Estimated by a model fitted to DFT

Q: What does estimated r2SCAN+rVV10 give for the tetragonal Hf3Te2(001)/tetragonal FePt(100) interface?
A: The ideal work of separation is 1.44 J/m2.

Task: estimate the estimated r2SCAN+rVV10 result for the fcc Cu(100)/rock-salt NiO(100) interface (remark: this method failed a lab check: work of separation).
Answer: ideal work of separation 1.29 J/m2

Task: estimate the estimated r2SCAN+rVV10 result for P4/mmm MnPd(110) on Pmmn Cu3Sn(100).
Answer: ideal work of separation 2.71 J/m2

Task: estimate the estimated r2SCAN+rVV10 result for Pm-3m Sc3InN(110) on Im-3m Li(110).
Answer: ideal work of separation 1.58 J/m2

Task: estimate the estimated r2SCAN+rVV10 result for the hexagonal Nb5N6(0001)/NaTl-type LiGa(111) interface.
Answer: ideal work of separation 2.7 J/m2

Q: What does estimated r2SCAN+rVV10 give for the NaCl-type HoS(100)/tetragonal Sr2ZnN2(110) interface (remark: this method failed a lab check: work of separation)?
A: The ideal work of separation is 1.18 J/m2.

Q: What does estimated r2SCAN+rVV10 give for Pm-3m CoGa(110) on Pm-3m YbHg(110)?
A: The ideal work of separation is 2.53 J/m2.

Task: estimate the estimated r2SCAN+rVV10 result for the WC-type ZrTe(10-11)/orthorhombic CaH2(100) interface (remark: this method failed a lab check: work of separation).
Answer: ideal work of separation 1.72 J/m2

Q: What does estimated r2SCAN+rVV10 give for the CsCl-type PrCd(110)/hexagonal Pd2Si(11-21) interface?
A: The ideal work of separation is 2.59 J/m2.

Task: estimate the estimated r2SCAN+rVV10 result for the antiperovskite Ti3AlC(111)/orthorhombic Ni3B(010) interface.
Answer: ideal work of separation 5.37 J/m2

Task: estimate the estimated r2SCAN+rVV10 result for the hexagonal NbAu2(10-10)/cubic TiIr3(111) interface.
Answer: ideal work of separation 5.41 J/m2

Q: What does estimated r2SCAN+rVV10 give for the bcc Mo(111)/cubic LuRh2(100) interface?
A: The ideal work of separation is 4.42 J/m2.

Q: What does estimated r2SCAN+rVV10 give for the ferroelectric orthorhombic HfO2(210)/cubic ZnGa2O4(111) interface?
A: The ideal work of separation is 2.31 J/m2.

Q: What does estimated r2SCAN+rVV10 give for the B20 PdGa(100)/rhombohedral BaSnF6(11-20) interface (remark: this method failed a lab check: work of separation)?
A: The ideal work of separation is 0.39 J/m2.

Task: estimate the estimated r2SCAN+rVV10 result for the tetragonal KN3(100)/rhombohedral NaHoS2(0001) interface.
Answer: ideal work of separation 0.3 J/m2

Q: What does estimated r2SCAN+rVV10 give for the trigonal TiS2(0001)/tetragonal Ba2CaWO6(101) interface?
A: The ideal work of separation is 0.61 J/m2.

Q: What does estimated r2SCAN+rVV10 give for the trigonal Ti6O(0001)/β-Mg2Si(111) interface (remark: this method failed a lab check: work of separation)?
A: The ideal work of separation is 2.14 J/m2.

Q: What does estimated r2SCAN+rVV10 give for the fluorite-type NiSi2(111)/monoclinic TiS3(10-1) interface (remark: this method failed a lab check: work of separation)?
A: The ideal work of separation is 0.89 J/m2.

Task: estimate the estimated r2SCAN+rVV10 result for the tetragonal TiAl(101)/α-BiTaO4(010) interface (remark: this method failed a lab check: work of separation).
Answer: ideal work of separation 1.42 J/m2

Q: What does estimated r2SCAN+rVV10 give for the tetragonal BaWO4(101)/tetragonal TlInSe2(100) interface?
A: The ideal work of separation is 0.23 J/m2.

Q: What does estimated r2SCAN+rVV10 give for Cmcm VB(010) on P41212 SiO2(100) (remark: this method failed a lab check: work of separation)?
A: The ideal work of separation is 3.11 J/m2.

Task: estimate the estimated r2SCAN+rVV10 result for the cubic TmAu(110)/α2-Ti3Al(0001) interface.
Answer: ideal work of separation 2.92 J/m2

Task: estimate the estimated r2SCAN+rVV10 result for the fcc Au(110)/orthorhombic PdS2(001) interface (remark: this method failed a lab check: work of separation).
Answer: ideal work of separation 0.99 J/m2

Task: estimate the estimated r2SCAN+rVV10 result for the tetragonal K2UO4(001)/kesterite Cu2ZnGeTe4(001) interface.
Answer: ideal work of separation 0.6 J/m2

Task: estimate the estimated r2SCAN+rVV10 result for the body-centered tetragonal In(101)/tetragonal Bi2O2Se(101) interface (remark: this method failed a lab check: work of separation).
Answer: ideal work of separation 0.66 J/m2

Q: What does estimated r2SCAN+rVV10 give for the tetragonal AgInSe2(110)/orthorhombic CrSBr(001) interface?
A: The ideal work of separation is 0.17 J/m2.

Task: estimate the estimated r2SCAN+rVV10 result for the fcc Au(110)/orthorhombic CaAg(010) interface.
Answer: ideal work of separation 2.7 J/m2

Task: estimate the estimated r2SCAN+rVV10 result for the AlB2-type YbSi2(11-21)/fcc Cu(100) interface.
Answer: ideal work of separation 2.52 J/m2

Task: estimate the estimated r2SCAN+rVV10 result for the tetragonal Ta3B2(100)/tetragonal WSi2(001) interface.
Answer: ideal work of separation 4.84 J/m2

Task: estimate the estimated r2SCAN+rVV10 result for the α-Al(110)/α-Ga(001) interface.
Answer: ideal work of separation 1.5 J/m2

Q: What does estimated r2SCAN+rVV10 give for the rhombohedral InSe(0001)/trigonal Ac2O3(0001) interface?
A: The ideal work of separation is 0.82 J/m2.

Q: What does estimated r2SCAN+rVV10 give for the hexagonal NiAs(10-10)/cubic Rb2PtCl6(110) interface (remark: this method failed a lab check: work of separation)?
A: The ideal work of separation is 0.3 J/m2.